Rough figures, taken from calculations and perturbed at random

Formula, Space group, System, Theory, Remark, (+1/0) CTL above the VBM [eV]
polar orthorhombic HfO2, #29, Sr_Hf–Ti_Hf complex, approximate DFT-HSE06, the host may rearrange around Sr_Hf–Ti_Hf(+1); the host may rearrange around Sr_Hf–Ti_Hf(0), 0.64